ML estimates

ML-DFT-r2SCAN run on ScPtSi in P-62m, No. 189 finished: plasma energy = 3.7 eV
ML-DFT-r2SCAN run on TaNi3 on H-terminated diamond(111) finished: specific interfacial energy = 1.4 J/m2
ML-DFT-r2SCAN run on Sc2Ga2P2O11 in P-4m2, No. 115 finished: static dielectric constant ε_0 = 12
ML-r2SCAN+rVV10 run on C28H18Br4CuF2N2S2 in C2 finished: m_h* = 12 m_e
ML-DFT-r2SCAN run on Ca2AuTl2 in C2/m, No. 12, (11-2) surface plane finished: surface energy γ = 0.6 J/m2
an ML model of the study of a defect (r2SCAN, against HSE06's band edges) run on CaAg2WS4 in Pca2_1, No. 29, Br_{S} defect (remark: further charges may be stable) finished: E_form (mid-gap Fermi level, growth conditions favoring the defect) = 1.6 eV
ML-DFT-r2SCAN run on LaH2 contact on 6H-SiC(0001) finished: specific interfacial energy = 1.5 J/m2
ML-r2SCAN+rVV10 run on Pu3Sb4 in I-43d finished: enthalpy of formation = -0.9 eV per atom
ML-r2SCAN+rVV10 run on monolayer PbI2 on TiSe2 finished: unrelaxed W_sep = 0.2 J/m2
ML-DFT-r2SCAN run on BaCuS2 in P2_1/c, No. 14, (110) surface plane finished: surface energy γ = 0.4 J/m2
ML-DFT-r2SCAN run on Li2V2Ni3O8 in P3m1, No. 156, neutral Va_{O} defect, O-rich limit finished: energy of formation = 4.2 eV
ML-DD-RSH-CAM run on YScO2Se in P2_1/m, No. 11, Mg_{Y} defect (remark: further charges may be stable) finished: (0/-) CTL above the VBM = 0.5 eV
ML-r2SCAN+rVV10 run on Yb5Te7 in C2/m, No. 12, (001) surface plane finished: surface energy γ = 0.6 J/m2
ML-DD-RSH-CAM with spin-orbit coupling run on Ag2InAlO4 in P-3m1, No. 164 finished: estimated band gap = 2.9 eV
ML-DFT-r2SCAN run on NiSb2 contact on GaN(0001) finished: specific interfacial energy = 1.6 J/m2
ML-DFT-r2SCAN run on AuW2Mn4Rh4 in I4/mmm, No. 139 finished: estimated band gap = 0.0 eV
ML-r2SCAN+rVV10 run on glassy Zn27.8Si13.7In1.3O57.2 (remark: a learned potential made the glass) finished: ΔE_form = -2.1 eV per atom
ML-DFT-r2SCAN run on La2RhO4 in I4_1/acd, No. 142, (001) surface plane finished: work function Φ = 3.3 eV
ML-DFT-HSE06 run on amorphous Ga62Y15La12Al11 oxynitride with 5% N (remark: a learned potential made the glass) finished: estimated E_g including tail states = 4.2 eV
ML-DFT-r2SCAN run on KAgSeO4 in P31c finished: CBM effective mass = 0.5 m_e
an ML model of the study of adsorption in HSE06 (starting from r2SCAN's structures) run on TaRu6Ga5 in Cmmm, No. 65, (010) surface plane finished: HSE06-calculated hydrogen adsorption energy ΔE_H = -0.5 eV
ML-r2SCAN with hybrid band edges run on amorphous BGaO3 on GaN (remark: a learned potential made the glass; this method failed a lab check) finished: conduction-edge offset (BGaO3 minus GaN) = 2.1 eV
ML-DFT-r2SCAN run on Ba2LaNbB4O12 in Cm finished: bulk modulus = 81 GPa
ML-r2SCAN with HSE06 band edges run on K4TlVMo2O12 in P-1, No. 2, O_{i} defect, defect formation energy minimized over growth conditions (remark: further charges may be stable) finished: formation energy (E_F = E_g/2) = 2.0 eV